Surrogate-model predictions

Formula, Space group, System, Theory, Remark, Result
zinc-blende GaAs, F-43m, interstitial Fe atom paired with a single S atom replacing As at nearest-neighbour distance, surrogate HSE06, -, binding energy (positive if they attract) (Fermi level at the conduction band's bottom) 0.07 eV
CuAu-I ordered InGaAs2, P-4m2, "Zn_In-Mn_i pair, an ordered alloy", surrogate HSE06, -, neutral binding energy 1.1 eV
zinc-blende InP, -, Ba on In's site next to Mg on In's site, surrogate HSE06, -, binding energy (positive if they attract) (Fermi level at mid-gap) -0.15 eV
cubic BAs, F-43m, Hf on B's site next to a vacancy of As, ML-HSE06, shallow levels aren't counted, +1/0 level below the conduction band minimum 1.31 eV
α-quartz GeO2, P3121, Y_Ge substitution beside substitutional sodium on the germanium sublattice, ML-predicted HSE06, shallow levels aren't counted, depth of the -2/-3 level below the CBM 1.5 eV
α-Al2O3, R-3c, nearest-neighbour pair of a single As atom replacing O and interstitial O, ML-estimated HSE06, -, binding energy (Fermi level at the valence band's top) 1.39 eV
TaC, Fm-3m, "vacancy-mediated Zn_C (V_C partner), rock-salt", surrogate r2SCAN, -, kinetic barrier to long-range diffusion 3.98 eV
α-quartz SiO2, -, tin at a silicon site paired with a chromium atom at an interstitial site, ML-predicted HSE06, shallow levels aren't counted, charge transition level (-1/-2) below the conduction band minimum 0.3 eV
BN, F-43m, Cl substituting for N beside a B atom occupying a N site, ML-predicted HSE06, -, equilibrium binding energy at the conduction band's bottom 1.6 eV
Si2N2O, Cmc21, Te on N's site next to interstitial H, surrogate HSE06, -, binding energy (positive if they attract) (Fermi level at mid-gap) 0.77 eV
CdTe, -, "Hf_Cd–V_Cd complex, q = -1, zinc-blende", ML-predicted HSE06, -, migration barrier 1.45 eV
HfO2, Pca21, Be on the Hf sublattice adjacent to substitutional Sr on the Hf site, ML-predicted HSE06, -, E_B (neutral) 2.13 eV
4H-SiC, -, selenium atom occupying a carbon site next to yttrium substituting for carbon, ML-predicted HSE06, shallow levels aren't counted, +4/+3 charge-state transition energy above the VBM 0.03 eV
bixbyite In2O3, -, interstitial H atoms [+1], ML-r2SCAN, -, energy barrier for diffusion (excluding formation) 0.87 eV
wurtzite AlN, -, complex of a vacancy left by a missing N atom and one Ga atom in place of a host N atom at nearest-neighbour separation, ML-HSE06, shallow levels aren't counted, position of the 0/-1 level above the VBM 3.92 eV
Ir, Fm-3m, "vacancy-mediated W diffusion, fcc, on Ir's site, paired with a vacancy of Ir", ML-r2SCAN, -, diffusion barrier 2.61 eV
HfSiO4, I41/amd, Ta occupying one Hf site immediately neighbouring a single Zn atom replacing Hf, ML-estimated HSE06, -, binding energy (positive if they attract) (Ta_Hf(+1) + Zn_Hf(-1) → Ta_Hf–Zn_Hf(0)) 0.49 eV
hexagonal La2O3, -, hydrogen interstitial beside a chromium interstitial, ML-predicted HSE06, -, binding energy for all-neutral constituents 2.57 eV
monoclinic ZrO2, -, Cu in place of one Zr atom next to a F_i interstitial, estimated HSE06, -, complex binding energy for total charge -4 -0.06 eV
cuprite Cu2O, -, In_Cu-V_O pair, ML-estimated HSE06, -, binding energy (positive if they attract) (In_Cu(0) + v_O(0) → In_Cu–v_O(0)) 0.42 eV
Si3N4, P63/m, "migration of interstitial Zn, β-phase, charge +2", ML-HSE06, -, rate-limiting migration barrier 0.09 eV
tetragonal SrTiO3, -, 1NN complex of one Fe atom in place of a host Ti atom with C substituting for Ti, ML-estimated HSE06, shallow levels aren't counted, thermodynamic +3/+2 level above the valence band 0.42 eV
rhombohedral LaAlO3, -, Ge_Al substitution next to Si replacing an Al atom, surrogate HSE06, -, binding energy (positive if they attract) (Ge_Al(0) + Si_Al(+1) → Ge_Al–Si_Al(+1)) 0.06 eV
GaP, F-43m, "migration of interstitial Sn, zinc-blende, charge 0", ML-r2SCAN, -, long-range migration barrier 0.83 eV
silicon, -, substitutional Ag on the Si sublattice next to Ag at a Si site, ML-HSE06, -, pair binding energy for a Fermi level at the conduction band's bottom 1.51 eV
wurtzite GaN, -, first-neighbour pair formed by one Be atom in an interstitial position and one S atom in place of a host N atom, surrogate HSE06, shallow levels aren't counted, +3/+1 level relative to the VBM 2.82 eV
monoclinic Ga2O3, -, F atom at an interstitial site beside an I_O substitution, ML-HSE06, shallow levels aren't counted, transition level above valence band (+3/+2) 0.3 eV
anatase TiO2, -, antimony in place of one titanium atom beside copper on the titanium site, ML-predicted HSE06, -, binding energy evaluated at the conduction band's bottom 0.4 eV
rutile SnO2, -, Al on Sn's site next to interstitial Fe, surrogate HSE06, -, binding energy evaluated at mid-gap 1.62 eV
wurtzite ZnO, -, Ag on Zn's site next to interstitial Cu, ML-predicted HSE06, -, binding energy evaluated at mid-gap 1.09 eV
"Hf0.5Zr0.5O2 in hafnia's polar orthorhombic form, with Hf and Zr in alternate (001) planes", -, complex of Y substituting for Zr and interstitial O, ML-predicted HSE06, -, binding energy of the +1 complex 0.69 eV
2H-MoS2, -, Se_S-Si_S complex, ML-estimated HSE06, shallow levels aren't counted, "0/-1 level, VBM-referenced 0.8 eV"